All results below come from a machine-learned surrogate that estimates what the named method would give; none is a calculation or measurement. Some random noise has been added.

Note that the estimated r2SCAN interfacial work of separation (both surfaces relaxed, impurity retained by the one that binds it more strongly) for CuAl2-type Ni2B(101) coated with Pt(111), with 3.1 atoms of B per square nanometre at the boundary (remark: not checked against measurements) is 3.6 J/m2.
The estimated r2SCAN+rVV10 functional places the relaxed adhesion energy (work per area to split the interface, minimized over which surface keeps the impurity) for Cr(110) on fluorite-type SrF2(111) with 13.9 F atoms per square nanometre where the two meet (remark: this method failed a lab check: a work of adhesion's change between two substrates) at 0.4 J/m².
Estimated work of adhesion (energy per area to part the interface into relaxed surfaces, leaving the impurity where the energy is lower) for the W(110)/TaN(10-10) (tungsten carbide structure) interface with 13.0 atoms/nm² of F (remark: this method has passed no lab check, and failed one on pairs that react) (estimated r2SCAN+rVV10): 0.4 J/m².
Estimated r2SCAN+rVV10 impurity-modified work of separation for the Ag(111)-on-rhombohedral MoB2-type MoB2(01-12) interface carrying F at 0.42 monolayer coverage (remark: this method has passed no lab check, and failed one on pairs that react): 0.8 J/m2.
In the case of the NiAl(110)/Ti-ended aluminium diboride-type TiB2(0001) interface with Cl at a coverage of 3/4 ML (remark: not checked against measurements), the work of adhesion (energy per area to part the interface into relaxed surfaces, leaving the impurity where the energy is lower) from estimated r2SCAN is 0.16 J/m2.
